According to ML-r2SCAN meta-GGA, S4Y3 (Cmmm, orthorhombic) has a resistivity ρ at 300 K of 26.1 μΩ-cm.
At the ML-r2SCAN meta-GGA level, C3NbW3 (P4/mmm, tetragonal) shows a resistivity ρ at 300 K of 28.9 μΩ-cm.